These calculated values have been blurred a little, so none is exact

Within approximate HSE06, a Ca_Hf substitution paired with Si replacing a Hf atom in monoclinic HfO2 (remark: some electrons of Ca_Hf–Si_Hf(-3) may be the host's own) is found to have a transition level above valence band (-2/-3) of 5.54 eV.
Within approximate HSE06, a nearest-neighbor pair of a nickel atom at an interstitial site and nitrogen on the silicon site in diamond cubic Si (Fd-3m) (remark: the host may rearrange around N_Si–Ni_i(0)) is found to have a (+1/0) level measured from the valence band maximum of -0.43 eV.
The O vacancy immediately neighbouring the Mg-on-Al substitution in α-Al2O3 was studied in approximate HSE06, where its location of ε(+1/0) above the valence band edge equals 4.2 eV.